Surrogate-model predictions

Calculations on monoclinic Co2Al9 (001) on a cubic PbS (100) substrate with surrogate r²SCAN+rVV10 (remark: this method failed a lab check: work of separation) yield a work of separation of 1.18 J/m².

Calculations on cubic Ca (111) on an orthorhombic Ba2ZnAs2 (110) substrate with surrogate r²SCAN+rVV10 (remark: this method failed a lab check: work of separation) yield a work of separation of 0.69 J/m².

Calculations on P42/mmc PtS(112) on P42/mnm SnO2(100) with surrogate r²SCAN+rVV10 yield a work of separation of 0.88 J/m².

With surrogate r²SCAN+rVV10, we obtain for KBr (001) (rock salt structure) covered by Pb (111) (remark: this method failed a lab check: a work of adhesion's change between two substrates) a work of separation of 0.27 J/m².

Calculations on tetragonal MoSi2 (001) on a cubic GaP (110) substrate with surrogate r²SCAN+rVV10 (remark: this method failed a lab check: work of separation) yield a work of separation of 1.65 J/m².

Calculations on monoclinic PbTi3O7 (101) on a cubic BAs (111)A substrate with surrogate r²SCAN+rVV10 yield a work of separation of 1.11 J/m².

With surrogate r²SCAN+rVV10, we obtain for fluorite-type NiSi2 (110) on an α-Ga (001) substrate a work of separation of 1.55 J/m².

With surrogate r²SCAN+rVV10, we obtain for tetragonal Nb5Si3 (100) on an orthorhombic Si2CN4 (100) substrate (remark: this method failed a lab check: work of separation) a work of separation of 2.31 J/m².

With surrogate r²SCAN+rVV10, we obtain for MgF2 (110) (rutile structure) covered by Pd (001) (remark: this method failed a lab check: a work of adhesion's change between two substrates) a work of separation of 0.63 J/m².

With surrogate r²SCAN+rVV10, we obtain for TaN-terminated Ta2N (10−11) (ε-Fe2N structure) covered by NiAl (110) (remark: this method has passed no lab check, and failed one on pairs that react) a work of separation of 2.63 J/m².

With surrogate r²SCAN+rVV10, we obtain for fcc Au (111) on a hexagonal Pt2B (10-10) substrate a work of separation of 2.51 J/m².

Calculations on LaAlO3 (10−10) (rhombohedral perovskite structure) covered by Sb (0001) with surrogate r²SCAN+rVV10 (remark: this method failed a lab check: a work of adhesion's change between two substrates) yield a work of separation of 0.36 J/m².

Calculations on cubic TaN (100) on a trigonal Cs2PtC2 (11-20) substrate with surrogate r²SCAN+rVV10 (remark: this method failed a lab check: work of separation) yield a work of separation of 1.06 J/m².

Calculations on Fm-3m Rh(100) on P6/mmm SrPd5(10-10) with surrogate r²SCAN+rVV10 yield a work of separation of 3.64 J/m².

With surrogate r²SCAN+rVV10, we obtain for cubic ScSb (100) on a rhombohedral TlSbTe2 (11-20) substrate (remark: this method failed a lab check: work of separation) a work of separation of 0.49 J/m².

With surrogate r²SCAN+rVV10, we obtain for V(110) on N-ended Ti3AlN(001) (antiperovskite structure) (remark: this method has passed no lab check, and failed one on pairs that react) a work of separation of 3.98 J/m².

Calculations on hexagonal Ti2AlC (0001) on an antifluorite Na2Te (111) substrate with surrogate r²SCAN+rVV10 (remark: this method failed a lab check: work of separation) yield a work of separation of 1.11 J/m².

With surrogate r²SCAN+rVV10, we obtain for bcc Cr (110) on a cubic Fe4N (100) substrate a work of separation of 4.64 J/m².

Calculations on cubic Mo3Si (110) on a hexagonal V2AlC (0001) substrate with surrogate r²SCAN+rVV10 yield a work of separation of 5.01 J/m².

Calculations on Fddd SrN6(001) on I4/mmm Ba2ZnN2(001) with surrogate r²SCAN+rVV10 yield a work of separation of 0.67 J/m².

Calculations on P63/mmc Nb2AlC(10-10) on I-42d AgAlTe2(101) with surrogate r²SCAN+rVV10 (remark: this method failed a lab check: work of separation) yield a work of separation of 1.03 J/m².

Calculations on orthorhombic CrB (010) on a cubic NaCl (100) substrate with surrogate r²SCAN+rVV10 (remark: this method failed a lab check: work of separation) yield a work of separation of 0.55 J/m².

Calculations on δ-NbN (100) on a tetragonal TmOI (001) substrate with surrogate r²SCAN+rVV10 (remark: this method failed a lab check: work of separation) yield a work of separation of 0.61 J/m².

Calculations on L12 CuAu3 (110) on a cubic AlP (110) substrate with surrogate r²SCAN+rVV10 (remark: this method failed a lab check: work of separation) yield a work of separation of 1.86 J/m².

Calculations on hexagonal WB2 (0001) on an orthorhombic Ge2ON2 (100) substrate with surrogate r²SCAN+rVV10 (remark: this method failed a lab check: work of separation) yield a work of separation of 3.71 J/m².

With surrogate r²SCAN+rVV10, we obtain for trigonal BaZnO2 (10-10) on a cubic InSb (110) substrate a work of separation of 1.03 J/m².

Calculations on cubic Co2MnSi (111) on a cubic LaNi2 (111) substrate with surrogate r²SCAN+rVV10 yield a work of separation of 3.16 J/m².

Calculations on tetragonal HfH2 (101) on an antifluorite K2Te (110) substrate with surrogate r²SCAN+rVV10 (remark: this method failed a lab check: work of separation) yield a work of separation of 0.49 J/m².

Calculations on hexagonal Co (10-10) on a tetragonal Ta2Si (211) substrate with surrogate r²SCAN+rVV10 yield a work of separation of 4.77 J/m².

Calculations on cubic SrTiO3 (100) on an orthorhombic Zn2SnO4 (001) [spinel (100)] substrate with surrogate r²SCAN+rVV10 yield a work of separation of 1.52 J/m².

Calculations on tetragonal V8N (110) on a cubic RbGeI3 (100) substrate with surrogate r²SCAN+rVV10 (remark: this method failed a lab check: work of separation) yield a work of separation of 1.9 J/m².

With surrogate r²SCAN+rVV10, we obtain for fcc Ac (111) on a cubic Ge (111) substrate (remark: this method failed a lab check: work of separation) a work of separation of 2.7 J/m².